Estimates, from a fitted model

# ML-estimated lattice thermal conductivity [W/(m K)]; ML-estimated incompressibility [GPa]; ML-estimated microhardness [GPa]; ML-estimated thermal conductivity κ [W m⁻¹ K⁻¹]
MgCu2GeTe4 | 2.75 49.9 2.32 2.5
TiErBi (F-43m) | 4.61 74 2.95 3.7
Sn₂TeO | 1.50 33.7 1.39 1.6
SiBi₀.₀₂Sb₀.₉₈Te₃ | 0.91 31.5 1.16 0.8
Ce₃Mn₂Zn₁₀P₁₁ | 4.22 77 4.69 2.8
BeGeSb₂ (I4̄2d) | 19.6 61 5.2 20
Ni₂.₉₈Co₀.₀₂S₄ | 9.4 98 3.70 9
C₂HO₄N₂.₇Re₀.₃ | 2.11 13.3 1.81 2.8
Nb₀.₈₆Co₀.₈₅Rh₀.₁₅Sb (F4̄3m) | 3.60 150 7.0 4.9
CeMn4As12 | 3.08 84 5.5 3.0
Tl4GeS3 | 0.56 22.8 0.74 0.55
Ga6PdRu | 1.63 102 4.78 5.9
TiRhSi (Pnma) | 8.5 193 10.0 7.8
CoAs₀.₁₇Sb₀.₈₃ | 4.21 139 6.9 17
Nd2AgSe4 | 1.17 63 2.41 0.9
Ge₂SbInSe₅ (P3̄m1) | 0.92 34.7 1.52 0.70